Machine-learning estimates, not calculations

ML-hybrid DFT (HSE06) gives an In–Ni defect pair (In_Si–Ni_i) in 4H-SiC (P6_3mc, hexagonal) a binding energy (positive if they attract) (between neutral defects) of 1.58 eV.

ML-predicted hybrid DFT (HSE06) gives interstitial Cl next to interstitial F in wurtzite GaN (P63mc) a binding energy (positive if they attract) (Cl_i(+1) + F_i(-1) → Cl_i–F_i(0)) of 1.3 eV.

ML-predicted hybrid DFT (HSE06) predicts that a Cd–Se defect pair (Cd_Hf–Se_O) in o-HfO2 (Pca2_1, orthorhombic) has a binding energy (positive if they attract) (Cd_Hf(0) + Se_O(+6) → Cd_Hf–Se_O(+6)) of 2.78 eV.

surrogate hybrid DFT (HSE06) gives a Pt–Cr defect pair (Pt_Si–Cr_i) in Si a binding energy (positive if they attract) (Pt_Si(0) + Cr_i(+1) → Pt_Si–Cr_i(+1)) of 0.85 eV.

ML-predicted hybrid DFT (HSE06) gives a Li–Fe defect pair (Li_Al–Fe_i) in α-Al2O3 (R-3c, rhombohedral) a binding energy (positive if they attract) (Li_Al(-2) + Fe_i(+1) → Li_Al–Fe_i(-1)) of 1.43 eV.